ML-r²SCAN gives InMgY2C (space group P4/mmm) a reflectance (633 nm) of 41.0 %.
ML-r²SCAN and PBEsol+U predicts that VCuK2Se2S2 (space group C2/c) has a refractive index of 2.37.
ML-r²SCAN with spin–orbit coupling predicts that LiTa3Ir4Sb4 (space group I-42m) has a r2SCAN gap with the coupling of 0.92 eV.
ML-r²SCAN predicts that Pt4Rh2Ba (space group C2/m) has a width of hyperbolic range of 0.000 eV.